Predictions of a model fitted to DFT for real and hypothetical materials:

Compound; Symmetry; Case; Theory; Remark; Result
Na3LaO3; P-31m; -; ML-DFT-r2SCAN; -; incompressibility 65 GPa
Rb3BSe3; C2/m; -; ML-r2SCAN+rVV10; -; hole effective mass 2.96 mₑ
CaLaFeVO6; Pc; (110) surface; ML-r2SCAN+U; -; surface energy 1.19 J/m2
orthorhombic La9Zr2Cu3Ag4; Imm2; -; ML-DFT-r2SCAN; -; plasma frequency 2.08 eV
CaLaFe3Te2Se2; P3m1; -; ML-DFT-r2SCAN; -; bulk resistivity at room temperature 134 μΩ cm
amorphous Zr82Ti14Si4 oxide; -; -; ML-r2SCAN+rVV10; a learned potential made the glass; tensile modulus 136 GPa
orthorhombic Zr2N2Te; Immm; -; ML-DFT-r2SCAN; -; incompressibility 112 GPa
tetragonal Zn2SiO4; I-42d; -; ML-DFT-HSE06; -; ΔEf -2.15 eV atom⁻¹
monoclinic Cs2NaCo(CN)6; P21/c; (001) surface; ML-DFT-r2SCAN; -; surface energy 0.22 J/m2
monoclinic C10H10BaO8S2; C2/c; (22-1) surface, from the bulk band edges; ML-DFT-HSE06; -; ionization energy 6.76 eV
orthorhombic Cs2AuPS4; Pbcm; -; ML-r2SCAN+rVV10; -; estimated energy band gap 2.29 eV
triclinic Y16Al15ZrO48; P-1; -; ML-r2SCAN0; -; ΔEf -3.66 eV atom⁻¹
platinum(111) (Fm-3m) contact on RbHoS2(10-11) (R-3m); -; -; ML-r2SCAN+rVV10 with HSE06 band edges; "this method failed a lab check; 4f levels left out"; n-type SBH 1.42 eV
Td-WTe2/ML bismuth selenide contact; -; -; ML-r2SCAN+rVV10; -; rigid work of separation 0.25 J/m2
triclinic C14H12INTe; P-1; -; ML-r2SCAN+rVV10; -; electron effective mass 4.4 mₑ
triclinic Sb23Se2S24Br23; P1; (20-1) surface; ML-r2SCAN+rVV10; -; surface energy 0.20 J/m2
AgMg(110)/gallium phosphate (01−12) interface; -; -; ML-r2SCAN+rVV10 with HSE06 band edges; -; n-type SBH 1.98 eV
orthorhombic TaNaO3; Pbcm; (010) surface, from the bulk band edges; ML-DFT-r2SCAN; -; ionization energy 5.67 eV
monoclinic Dy2MgHfO6; P21/c; -; ML-DFT-HSE06; -; electronic part of the relative permittivity (εel) 3.84
orthorhombic Cs2Se2S; Pmn21; (110) surface; ML-DFT-r2SCAN; -; ionization energy 3.72 eV
triclinic Na2Hf2SO8; P1; -; ML-DFT-r2SCAN; -; εs 12.1
CaRaBi2O8; P-1; N on O's site; an ML model of the study of a defect (r2SCAN, against HSE06's band edges, with one trapped carrier's self-interaction removed); further charges may be stable; formation energy of the defect with the Fermi level at mid-gap, under growth conditions that favour it 3.95 eV
orthorhombic Sc3Pt2Ga9; Immm; -; ML-DFT-r2SCAN; -; ΔEf -0.66 eV atom⁻¹
rhombohedral Mn3SiF8; R-3; -; ML-DFT-HSE06; -; estimated energy band gap 4.35 eV